All values below are estimates from a machine-learned model of what the named method would give, not calculations or measurements. Some random noise has been added.

Method: ML-predicted HSE06; property: complex binding energy (isolated defects minus complex) for neutral pair from neutral constituents; structure: a Nb–Au defect pair (Nb_B–Au_B) in BN (F-43m); value: 4.5 eV.
The complex binding energy (positive if bound) for neutral defects obtained with ML-predicted HSE06 for the vacancy–zirconium complex (v<sub>O</sub>–Zr<sub>i</sub>) in rhombohedral AlLaO<sub>3</sub> is 2.3 eV.
The ML-predicted HSE06 data give the complex binding energy (neutral pair from neutral constituents, energy cost of separating the pair) for the Fe-Ge pair (Fe_{Ga}–Ge_{Ga}) in wurtzite gallium nitride as 0.94 eV.
If ML-predicted HSE06 is used for a Sc–Mn defect pair (Scᵢ–Mnᵢ) in rutile SnO₂, the resulting pairing energy for neutral defects (energy released on pairing) is about 0.0 eV.
Note on the S–As complex (S<sub>i</sub>–As<sub>Te</sub>) in zinc telluride (F-43m, cubic): binding energy (positive if they attract) (between neutral defects) with ML-predicted HSE06 is about 1.3 eV.
ML-predicted HSE06 puts the binding energy for neutral defects (energy cost of separating the pair) for the lanthanum-carbon pair (La<sub>Cd</sub>–C<sub>Te</sub>) in cubic cadmium(II) telluride at about 1.8 eV.
In this work, the binding energy of the complex for neutral defects (isolated defects minus complex) for the Nb_i–Cl_i complex in ZB indium monophosphide at the ML-predicted HSE06 level is 1.3 eV.
The pairing energy (neutral defects, energy released on pairing) obtained with ML-predicted HSE06 for Sb on Al's site next to interstitial Pt in α-Al2O3 (R-3c) is 2.2 eV.
For a system consisting of a B–O defect pair (B_i–O_i) in monoclinic gallium oxide, the ML-predicted HSE06 binding energy (positive if they attract) (between neutral defects) is 3.6 eV.
Note that the ML-predicted HSE06 association energy (positive = bound) for neutral defects for a vacancy of Si next to interstitial Li in ZrSiO4 (I41/amd) is about 6.75 eV.
Next is Cl on Te's site next to interstitial Zn in ZnTe (F-43m), where ML-predicted HSE06 puts the pair binding energy (neutral pair from neutral constituents, positive = bound) at 0.6 eV.
The ML-predicted HSE06 result for the binding energy (positive if they attract) (between neutral defects) of a complex of Sc-site Cu and the Nb interstitial in cubic Sc₂O₃ (Ia3̄) is 6.88 eV.
Modelling V_{N}-Cl_{N} in gallium mononitride with ML-predicted HSE06, one finds that the complex binding energy (neutral pair from neutral constituents, positive if bound) is 1.9 eV.
In this work, the binding energy Eb (positive means attraction) for neutral pair from neutral constituents for a Mg substitutional on In adjacent to interstitial Pd (Mg_In–Pdᵢ) in CuAu-I ordered GaInAs₂ (P4̄m2, ordered alloy) at the ML-predicted HSE06 level is 0.70 eV.
